Values estimated by a neural network for materials that may not exist (not simulated directly)

AlGaPN in P63mc, #186, C substitutional on P / ML-r2SCAN+rVV10 with HSE06 band edges (remark: further charges may be stable) / E(0/-) - E_VBM 0.20 eV
β-Al1.25In0.25Ga0.5O3/β-Al0.5In0.25Ga1.25O3 on β-Ga2O3(−201) / an ML model of a dielectric-dependent hybrid with spin–orbit coupling (remark: this method failed a lab check) / conduction-band edge of β-Al0.5In0.25Ga1.25O3 above that of β-Al1.25In0.25Ga0.5O3 -0.49 eV